# Output of a DFT surrogate

With ML-r2SCAN+rVV10, we obtain for the (0001) surface of Te2Be17 (R-3m) a surface energy σ of 0.4 J/m2. Calculations on amorphous SiO2/HfO2 with an oxide layer of Ge, at 10.9×10¹⁴ cations/cm² with ML-r2SCAN (remark: a learned potential made the glass; this method failed a lab check; the HfO2 is largely crystalline) yield a threshold voltage shift ΔV_th of -0.06 V. With ML-r2SCAN, we obtain for a (201̄)-oriented Ba₃IrC₄ surface (C2/m, no. 12) a work function φ of 2.3 eV. Calculations on Ba2Cr2CdPbF14 (I-4m2) with ML-r2SCAN+U yield an electron effective mass m* of 4 m0. With ML-r2SCAN with HSE06 band edges, we obtain for Hf2Si on AlGaAs2(001) (remark: this method failed a lab check) a φ_Bn of 0.8 eV. With ML-r2SCAN+rVV10 with HSE06 band edges, we obtain for the tetragonal AuI(001)/rhombohedral B(011̄2) heterointerface a valence band step from B to AuI of 0.0 eV. With ML-r2SCAN, we obtain for Mo₂N on a 4H-SiC(0001) substrate an interfacial energy of 1.1 J/m2. Calculations on a (112̄0)-oriented Al₃InAg₄Te₈ surface (R3̄, no. 148) with ML-r2SCAN yield a surface energy σ of 0.3 J/m2. Calculations on glassy Al₀.₉₆Sr₀.₀₄O₀.₅₉₂N₀.₅₉₂ with ML-r2SCAN+rVV10 (remark: a learned potential made the glass) yield an E of 189 GPa. Calculations on SnF₃ (C2/c, no. 15) with ML-r2SCAN+rVV10 (remark: without LO-TO splitting) yield a highest Γ-point phonon frequency of 592 cm-1. Calculations on amorphous Hf64Zr21Ti11Si4 oxide with ML-r2SCAN+rVV10 (remark: a learned potential made the glass) yield an E of 141 GPa. With ML-r2SCAN, we obtain for LaY₂Bi₇ (Cmmm, no. 65) a compression modulus of 54 GPa. Calculations on a (110)-oriented Ga₂Pd₆P surface (Immm, no. 71) with ML-r2SCAN yield a surface energy σ of 1.2 J/m2. Calculations on the point defect V_O in Sr₂BaWO₆ (I4/m, no. 87) with ML-r2SCAN with HSE06 band edges (remark: further charges may be stable) yield a charge-state transition level (+/0) referenced to the VBM of 4.0 eV. Calculations on Si₀.₈P₀.₂O₂.₁ on top of InP with ML-r2SCAN with hybrid band edges (remark: a learned potential made the glass; this method failed a lab check) yield an electron barrier height of 4.5 eV. Calculations on glassy 53.5PbO-30.2HfO₂-12.8Al₂O₃-3.5Y₂O₃ (mol%) with ML-r2SCAN+rVV10 (remark: a learned potential made the glass) yield a density ρ of 7.6 g cm⁻³. Calculations on TiCrN₂ (I4₁/amd, no. 141) with ML-r2SCAN, quasi-harmonic to first order yield a r2SCAN-calculated average linear thermal expansivity at T = 300 K of 7 10⁻⁶/K. With ML-HSE06+SOC, we obtain for the GaP/In₀.₁₂₅Al₀.₅Ga₀.₃₇₅As heterojunction, pseudomorphic on GaAs(110) (remark: this method failed a lab check) a conduction band step from GaP to In₀.₁₂₅Al₀.₅Ga₀.₃₇₅As of 0.2 eV. Calculations on glassy Ge₃₇Te₃₀Se₃₃ with ML-r2SCAN+rVV10 (remark: a learned potential made the glass) yield an energy of formation of -0.1 eV atom⁻¹. With ML-r2SCAN+rVV10 with HSE06 band edges, we obtain for monolayer WS₂ on a Ni(100) electrode (remark: this method failed a lab check) a φ_Bn of 0.9 eV. With an ML model of a learned potential, we obtain for amorphous Si55Mg37Y8 oxide a density ρ of 2.8 g cm⁻³. With ML-HSE06, we obtain for Sb on Sn's site in YCuSnS3 (P21/m) (remark: further charges may be stable) a charge-state transition level (+/0) referenced to the VBM of 1.3 eV. With ML-HSE06+SOC, we obtain for the AlSb/In₀.₈₁₂₅Ga₀.₁₈₇₅As₀.₇₅P₀.₂₅ heterojunction, pseudomorphic on GaSb(001) (remark: this method failed a lab check) a conduction band step from AlSb to In₀.₈₁₂₅Ga₀.₁₈₇₅As₀.₇₅P₀.₂₅ of -1.3 eV. Calculations on Mg₃Si₂GeO₉ (R3m, no. 160) with ML-r2SCAN yield a mean linear CTE at 300 K of 5 10⁻⁶/K. With ML-r2SCAN, we obtain for a (211)-oriented RbInI₂ surface (I4/mcm, no. 140) a valence band maximum below the vacuum level of 4.7 eV. With ML-r2SCAN, we obtain for HfPt₅Sb₂ (I4/mmm, no. 139) an estimated band gap of 0.0 eV. Calculations on the neutral point defect V_Ag in PoAgPaS₃ (Cmcm, no. 63) (Ag-rich conditions) with ML-r2SCAN+rVV10 yield a ΔE_f of 0.5 eV. With ML-r2SCAN+rVV10, we obtain for Sr₃Nb₂Ni₃Ge₂Sb₃ (P4/nmm, no. 129) a shear modulus G of 37 GPa. Calculations on SrPu2O5 (P21/c) with ML-r2SCAN yield an ion-clamped dielectric constant of 5.2. With ML-PBEsol, we obtain for Sr2SnC3 (P-1) a resistivity ρ at 300 K of 40 μΩ cm. With ML-HSE06, we obtain for C₂H₈N₈O₆Sr (C2/c, no. 15) an estimated band gap of 4.6 eV. Calculations on glassy 62.6Nb₂O₅-37.4HfO₂ (mol%) with ML-r2SCAN+rVV10 (remark: a learned potential made the glass) yield an energy of formation of -3.0 eV atom⁻¹.